These calculated values have been blurred a little, so none is exact

Q: What does approximate HSE06 hybrid DFT give for a defect pair of a N monovacancy and Ge at the Al position in aluminium nitride?
A: The (+2/+1) defect level above the top of the valence band is 2.98 eV.

Task: estimate the approximate HSE06 hybrid DFT result for a defect pair of a F interstitial defect and Cd at the Ga position in gallium mononitride (remark: Cd_Ga–F_i can rearrange into a lower defect).
Answer: (0/-1) defect level above the top of the valence band 0.96 eV

Task: estimate the approximate r2SCAN meta-GGA result for diffusion of the C_O-V_O complex in zircon-type hafnium(IV) silicate (charge state -2) (remark: At the highest saddle the closed shell isn't the lowest electronic state).
Answer: migration barrier E_m in the [0 1 0] direction 3.66 eV

Q: What does approximate HSE06 hybrid DFT give for Pd migration by the interstitial mechanism in HfO2 (P21/c) (monoclinic, charge 0)?
A: The migration energy barrier E_m parallel to the (1 0 0) plane is 2.99 eV.

Task: estimate the approximate HSE06 hybrid DFT result for Be on B's site next to a vacancy of N in h-BN (P63/mmc).
Answer: (0/-1) defect level above the top of the valence band 4.16 eV

Task: estimate the approximate HSE06 hybrid DFT result for a defect pair of N at the O position and Cl at the O position in monoclinic gallium sesquioxide (remark: Cl_O–N_O(+4) may not be converged).
Answer: (+4/+2) defect level above the top of the valence band 0.31 eV

Task: estimate the approximate HSE06 hybrid DFT result for Sc on Si's site next to interstitial C in 4H-SiC (P63mc) (remark: Sc_Si–C_i(+3) can rearrange into a lower defect; Sc_Si–C_i(+3) may not be converged).
Answer: (+3/+1) defect level above the top of the valence band 0.16 eV

Task: estimate the approximate r2SCAN meta-GGA result for O diffusing interstitially in fluorite-type nickel disilicide.
Answer: 3D migration energy barrier E_m 0.81 eV

Task: estimate the approximate HSE06 hybrid DFT result for C on Al's site next to Zr on Al's site in α-Al2O3 (R-3c) (remark: C_Al–Zr_Al(-2) has rearranged away from the named sites; the host may rearrange around C_Al–Zr_Al(-2); C_Al–Zr_Al(-3) has rearranged away from the named sites; the host may rearrange around C_Al–Zr_Al(-3)).
Answer: (-2/-3) defect level above the top of the valence band 5.93 eV

Q: What does approximate HSE06 hybrid DFT give for a defect pair of a Ga monovacancy and O at the P position in gallium monophosphide?
A: The (-1/-2) defect level above the top of the valence band is 1.06 eV.

Task: estimate the approximate HSE06 hybrid DFT result for a defect pair of Ga at the Hf position and F at the O position in ordered Hf₀.₅Zr₀.₅O₂ (No. 7) (alloy in an ordered configuration).
Answer: (+1/0) defect level above the top of the valence band 0.43 eV

Task: estimate the approximate HSE06 hybrid DFT result for P on C's site next to Si on C's site in C (Fd-3m).
Answer: complex binding energy (positive = bound) for neutral defects -1.79 eV